Estimates, from a fitted model

# ML-estimated thermal conductivity λ [W/m·K]; ML-estimated Debye characteristic temperature [K]; ML-estimated shear modulus [gigapascals]; ML-estimated formation enthalpy [eV/at.]; ML-estimated bulk modulus [gigapascals]
Sn3S2 [P-4c2], 1.33, 210, 18.1, -0.41, 34
Na8SiSe6, 1.03, 230, 12.2, -1.2, 26
SmCoCaO, 5.7, 280, 31.3, -1.6, 66
Zr0.96Ti0.04CoSb, 14.3, 390, 81, -0.78, 130
YInPd, 13.1, 220, 30.7, -0.9, 90
CuSbSeCl2, 0.89, 210, 16.0, -0.62, 36
GdTeO4F, 2.46, 340, 46.2, -2.5, 100
Nb4GeSe4, 1.79, 290, 47.3, -0.8, 90
Se4TaTl3, 0.339, 100, 7.1, -0.59, 22
Ce0.2Y0.8Se1.85 [P4/nmm], 1.57, 260, 33.6, -1.9, 73
BaMg2Te2, 7.7, 200, 18.6, -1.2, 33
As2PdS6, 7.5, 220, 15.2, -0.18, 23
TcI4, 0.97, 110, 7.8, -0.24, 14
HoH1.2O0.8, 4.94, 380, 62, -2.2, 110
BiSrSeO, 1.41, 200, 23.5, -1.7, 50
Sr4BiB3O10, 1.20, 360, 34.7, -2.8, 71
Al0.83B0.17N, 10.4, 940, 131, -1.5, 210
Al3.56Ga0.44Bi2O9, 4.13, 470, 69, -2.6, 120
Cs6RbAg3I9Cl, 0.229, 100, 5.7, -1.4, 13
Sc0.46Yb1.54Si2O7, 3.87, 520, 69, -3.5, 160
Zn3Pt3AlO5, 27.5, 330, 61, -1.5, 190
HClO3, 1.63, 240, 7.4, -0.28, 13
CdMnSb2, 11.3, 200, 22.9, -0.15, 46
SrSbPbS3F [P4/nmm], 0.75, 220, 21.4, -1.4, 38